# Values estimated by a neural network for materials that may not exist

Crystal; Space group; Theory; Hydrostatic bulk modulus [GPa]
Nd2SnTe; R-3m; ML-r²SCAN+rVV10; 58